{"formula": "Ag4P10Sn", "sg": "R3m", "case": "single Ag ↔ Sn site swap, charge: 0", "xc": "ML-r2SCAN meta-GGA", "defect formation energy E_form of a closely spaced antisite pair [eV]": 0.6}
{"formula": "Pd2NiCl10 bilayer", "xc": "ML-r2SCAN+rVV10", "remark": "this method failed a lab check", "reversible work of separation per unit interface area [J m-2]": 0.24}
{"formula": "Na2S·5H2O", "sg": "Cmcm", "xc": "ML-r2SCAN meta-GGA", "remark": "without LO-TO splitting", "maximum zone-center phonon frequency (no LO-TO splitting) [1/cm]": 3688}
{"formula": "amorphous Ti48Ge43Al9 oxide", "xc": "ML-r2SCAN meta-GGA", "remark": "a learned potential made the glass", "estimated band gap E_g including band-tail states [eV]": 3.1}
{"formula": "V(110)/monoclinic tungsten trioxide-type WO3(−101)", "xc": "ML-r2SCAN+rVV10", "remark": "this method failed a lab check", "interfacial cleavage energy [J m-2]": 2.9}
{"formula": "Se2Te(001)", "sg": "P4_2/nmc", "xc": "ML-DFT (PBEsol)", "ionization potential (IP) [eV]": 5.3}
{"formula": "InxGa1−xAs (x = 0.6875)/InAs1−xSbx (x = 0.1875) interface, pseudomorphic on InP(110)", "xc": "ML-HSE06 with spin–orbit coupling", "remark": "this method failed a lab check", "conduction band offset (InAs0.8125Sb0.1875 relative to In0.6875Ga0.3125As) [eV]": 0.0}
{"formula": "LaGaxSc1−xO3 (x = 0.75)/LaScO3 interface, pseudomorphic on SrTiO3(001)", "xc": "an ML model of a dielectric-dependent hybrid with spin–orbit coupling", "remark": "this method failed a lab check", "conduction band offset (LaScO3 relative to LaGa0.75Sc0.25O3) [eV]": -0.2}